# Surrogate-model predictions for real and hypothetical materials

We ran ML-r2SCAN meta-GGA on Cr4SnS8 (F-43m) (evaluated at temperature T = 300 K) and found that its median speed (heat carriers) is 2.83 km/s. We ran ML-r2SCAN meta-GGA on Sr2Al2GeO7 (I-4m2) (evaluated at temperature T = 300 K) and found that its median speed (heat carriers) is 3.24 km/s. We ran ML-r2SCAN+U on YMnSbO6 (C2/c) (evaluated at temperature T = 300 K) and found that its median speed (heat carriers) is 3.32 km/s. We ran ML-r2SCAN meta-GGA on Ca3Mg2Cu2As4 (P-3m1) (evaluated at temperature T = 300 K) and found that its median speed (heat carriers) is 2.65 km/s. When In2Ga3N5 (C2) (evaluated at temperature T = 300 K) is calculated with ML-r2SCAN meta-GGA, the median speed (heat carriers) is 3.34 km/s. When C22H26O4 (P-1) (evaluated at temperature T = 300 K) is calculated with ML-r2SCAN meta-GGA, the median speed (heat carriers) is 2.52 km/s. We ran ML-r2SCAN meta-GGA on SrHgTi2O6 (P4_2mc) (evaluated at temperature T = 300 K) and found that its median speed (heat carriers) is 2.58 km/s. When BaTi2O2(PO4)2 (P6_3mc) (evaluated at temperature T = 300 K) is calculated with ML-r2SCAN meta-GGA, the median speed (heat carriers) is 2.55 km/s.